Estimated by a model fitted to DFT

When cubic nickel(100)/rhombohedral alumina(0001) is calculated with estimated r2SCAN+rVV10 (remark: this method failed a lab check: work of separation), the separation work is 1.5 J/m².

We ran estimated r2SCAN+rVV10 on tetragonal barium molybdate (112)/cubic copper niobium sulfide (100) and found that its separation work is 0.7 J/m².

We ran estimated r2SCAN+rVV10 on cubic sodium(110)/hexagonal lanthanum bromide (10-10) (remark: this method failed a lab check: work of separation) and found that its separation work is 0.4 J/m².

When orthorhombic zirconium monogermanide (001)/hexagonal scandium monotelluride (10-10) is calculated with estimated r2SCAN+rVV10, the separation work is 0.9 J/m².

We ran estimated r2SCAN+rVV10 on the interface between silver(111) and spinel-type magnesium gallate (001) (remark: this method failed a lab check: a work of adhesion's change between two substrates) and found that its ideal work of separation (W_sep) is 0.6 J/m².

We ran estimated r2SCAN+rVV10 on hexagonal lithium niobite (0001)/trigonal Ba5Nb4O15(0001) and found that its separation work is 2 J/m².

We ran estimated r2SCAN+rVV10 on orthorhombic MgTe2O5(010)/orthorhombic copper zinc silicon sulfide (010) and found that its separation work is 0.6 J/m².

When tetragonal barium tungstate (112)/tetragonal tin monoxide (001) is calculated with estimated r2SCAN+rVV10, the separation work is 0.4 J/m².

When tetragonal tungsten disilicide (101)/orthorhombic molybdenum diphosphide (010) is calculated with estimated r2SCAN+rVV10, the separation work is 2 J/m².

When hexagonal LaZn5(0001)/hexagonal dysprosium(10-10) is calculated with estimated r2SCAN+rVV10, the separation work is 2.7 J/m².

When the interface between iridium(111) and Mg-terminated cubic perovskite-type potassium magnesium fluoride (001) is calculated with estimated r2SCAN+rVV10 (remark: this method failed a lab check: a work of adhesion's change between two substrates), the ideal work of separation (W_sep) is 0.6 J/m².

We ran estimated r2SCAN+rVV10 on cubic copper(111)/tetragonal potassium tetrachloroplatinate (111) (remark: this method failed a lab check: work of separation) and found that its separation work is 0.4 J/m².

We ran estimated r2SCAN+rVV10 on tetragonal zinc diphosphide (001)/monoclinic lutetium niobate (010) and found that its separation work is 0.8 J/m².

When hexagonal manganese antimonide (10-10)/cubic platinum(100) is calculated with estimated r2SCAN+rVV10, the separation work is 3.4 J/m².

When tetragonal iridium oxide (110)/cubic zirconia(111) is calculated with estimated r2SCAN+rVV10 (remark: this method failed a lab check: work of separation), the separation work is 1.8 J/m².

We ran estimated r2SCAN+rVV10 on orthorhombic V3B4(001)/rhombohedral KPrS2(10-14) (remark: this method failed a lab check: work of separation) and found that its separation work is 1.4 J/m².

When cubic rubidium germanium iodide (100)/cubic copper(I) iodide (100) is calculated with estimated r2SCAN+rVV10, the separation work is 0.3 J/m².

We ran estimated r2SCAN+rVV10 on tetragonal CaZnF4(001)/cubic carbon(110) and found that its separation work is 0.3 J/m².

When cubic potassium tantalate (110)/cubic copper niobium selenide (110) is calculated with estimated r2SCAN+rVV10, the separation work is 0.9 J/m².

We ran estimated r2SCAN+rVV10 on cubic TmAu(100)/orthorhombic RbO(013) (remark: this method failed a lab check: work of separation) and found that its separation work is 0.5 J/m².

We ran estimated r2SCAN+rVV10 on Fd-3m HfW2(110) on Im-3m Fe(110) and found that its separation work is 4.5 J/m².

When rhombohedral PtCoO2(01-12)/orthorhombic Pt2Ge3(201) is calculated with estimated r2SCAN+rVV10, the separation work is 2 J/m².

We ran estimated r2SCAN+rVV10 on the interface between scandium(0001) and Pd-terminated delafossite-type PdCoO2(0001) (remark: this method has passed no lab check, and failed one on pairs that react) and found that its ideal work of separation (W_sep) is 5.8 J/m².

When cubic cesium hexachloroplatinate (111)/trigonal CaMg2Bi2(0001) is calculated with estimated r2SCAN+rVV10, the separation work is 0.6 J/m².

We ran estimated r2SCAN+rVV10 on tetragonal Ti4O5(100)/cubic ThGe(100) and found that its separation work is 1.9 J/m².

We ran estimated r2SCAN+rVV10 on tetragonal Ti5Te4(110)/cubic lanthanum nitride (100) (remark: this method failed a lab check: work of separation) and found that its separation work is 1 J/m².

We ran estimated r2SCAN+rVV10 on monoclinic bismuth vanadate (010)/cubic K3OI(100) and found that its separation work is 1.6 J/m².

We ran estimated r2SCAN+rVV10 on hexagonal potassium bismuthide (0001)/orthorhombic HfGeTe4(010) and found that its separation work is 0.5 J/m².

When orthorhombic Ge2ON2(100)/monoclinic gadolinium tantalate (010) is calculated with estimated r2SCAN+rVV10, the separation work is 1.8 J/m².

When hexagonal terbium(10-10)/cubic PdGa(100) is calculated with estimated r2SCAN+rVV10, the separation work is 2.9 J/m².

When I-42d SiO2(101) on P42/mnm ZnF2(101) is calculated with estimated r2SCAN+rVV10, the separation work is 2.4 J/m².

We ran estimated r2SCAN+rVV10 on cubic molybdenum(100)/orthorhombic AgCd2GaS4(100) (remark: this method failed a lab check: work of separation) and found that its separation work is 2.7 J/m².